Approximate values: calculated results with some random noise added.

Density functional theory with approximate r2SCAN meta-GGA puts the (0/-1) thermodynamic transition level above the valence band edge for an O monovacancy (V<sub>O</sub>) in HfO<sub>2</sub> (Pca2<sub>1</sub>) at 4.56 eV.
For interstitial lithium at the interface of germanium grown on (001)-oriented Si<sub>0.25</sub>Ge<sub>0.75</sub> (1.59×10¹⁴ per cm²) (remark: the alloy is an ordered stand-in), the impurity energy at the interface relative to the Ge interior expected from approximate HSE06 hybrid DFT is -0.01 eV.
What does approximate HSE06 hybrid DFT give for the metastable (-3/-4) thermodynamic transition level below the conduction band edge of a complex of substitutional Ge on the Al site and an Al monovacancy (Ge<sub>Al</sub>–V<sub>Al</sub>) in alpha-Al<sub>2</sub>O<sub>3</sub> (R-3c) (remark: Ge_Al–v_Al(-4) may not be converged; Ge_Al–v_Al can rearrange into a lower defect)? 2.0 eV.
Within approximate HSE06 hybrid DFT, the complex binding energy for neutral defects (positive means attraction) for a complex of substitutional Hf on the Zr site and substitutional Si on the Zr site (Hf<sub>Zr</sub>–Si<sub>Zr</sub>) in monoclinic ZrO<sub>2</sub> comes to about 0.14 eV.
In the approximate r2SCAN (VASP, relaxed, cutoff ev: 450, datasets: semicore) description of S in a void on the film side of the a-Ti<sub>0.50</sub>Si<sub>0.50</sub>/Si interface (sample 1, site 2, coordinated by 1 Ti and 4 Si), the electron SBH shift is 0.26 eV.
[approximate r2SCAN (VASP, relaxed)] The electron SBH shift for sulfur incorporated interstitially in an amorphous Ti<sub>0.50</sub>(Si,Ge)0.50 film contacting Si<sub>0.5</sub>Ge<sub>0.5</sub> (site 3 of sample 10, with 3 titanium, 1 germanium and 3 silicon neighbors) is 0.1 eV.
Within approximate r2SCAN meta-GGA, the strongest segregation energy for silver containing dissolved hydrogen at 400 kelvin comes to -0.51 eV.
For In_Si at the a-Ni<sub>0.50</sub>Si<sub>0.50</sub>/Si contact (plane 3, site 2, 4 Si neighbours, sample 3), the approximate r2SCAN (VASP, relaxed, spin orbit: False) segregation energy relative to the bulk is about -0.15 eV.
Approximate r2SCAN+rVV10 with HSE06 band edges predicts the conduction band discontinuity ΔE<sub>c</sub> (positive if higher in In<sub>2</sub>Se<sub>3</sub>-tet) for In2Se3-tet on Mo0.25W0.75Te2 to be about -0.34 eV.
Next is substitutional C on the As site at the AlAs/GaAs(001) interface (1.56×10¹⁴ per cm²), where approximate HSE06 hybrid DFT puts the impurity segregation energy (interface minus bulk AlAs) at about -0.17 eV.
For a system consisting of the monoclinic Ga<sub>2</sub>O<sub>3</sub>(100)/tetragonal TmOI(001) heterojunction (remark: 4f levels left out), the approximate r2SCAN+rVV10 with HSE06 band edges conduction band discontinuity ΔE<sub>c</sub> (positive if higher in Ga<sub>2</sub>O<sub>3</sub>) is -1.53 eV.
